ML estimates for materials that may not exist (not simulated directly).

Crystal	Symmetry	System	Functional	Remark	(1−/0) level relative to the valence band maximum [eV]
F6 Sn1 Sr1	R-3	Au dopant on a Sn site	ML-r2SCAN with HSE06 band edges	further charges may be stable	4.31
Al2 As4 Ca3	C2/c	Li dopant on a Ca site	ML-r2SCAN with HSE06 band edges	further charges may be stable	0.00
MgIn2SnAs4	I-42m	Li on Mg's site	ML-DD-RSH-CAM	further charges may be stable	0.00
Au2 Ca1 O8 Zn4	I4/mmm	N dopant on an O site	ML-HSE06 hybrid DFT	further charges may be stable	1.77
In1 N3 W1	P2_1/m	native N interstitial	ML-DD-RSH-CAM	further charges may be stable	2.08
Ag2 Hf1 S6 Sc2	P-31m	O dopant on a S site	ML-r2SCAN with HSE06 band edges	further charges may be stable	2.17
Lu2 O4	C2/m	C dopant on an O site	ML-HSE06 hybrid DFT	further charges may be stable	3.75
Ga2 S1 Sr1 Te3	P-1	Li dopant on a Sr site	ML-HSE06 hybrid DFT	further charges may be stable	0.13
Ge1 Na4 O4	P-1	H dopant on an O site	ML-r2SCAN with HSE06 band edges	further charges may be stable	3.82
Ag1 Sc1 Se2	Cm	Ag antisite on the Se site	ML-r2SCAN with HSE06 band edges	further charges may be stable	1.10
In1 P3 Si1	Pnma	Ge dopant on a P site	ML-r2SCAN with HSE06 band edges	further charges may be stable	0.00
Sb2 Te3	P-1	Mg dopant on a Sb site	ML-r2SCAN+rVV10 with HSE06 band edges	further charges may be stable	0.05
Ge1 In1 O3	P-31m	N dopant on an O site	ML-r2SCAN with HSE06 band edges	further charges may be stable	1.76
Mo1 Nb2 O8	P1	Ag dopant on a Nb site	ML-r2SCAN with HSE06 band edges	further charges may be stable	1.45
Ba1 Se2	C2/c	As dopant on a Se site	ML-HSE06 hybrid DFT	further charges may be stable	1.19
O2 Rb1 Tm1	R-3m	C dopant on an O site	ML-HSE06 hybrid DFT	further charges may be stable; 4f levels left out	3.53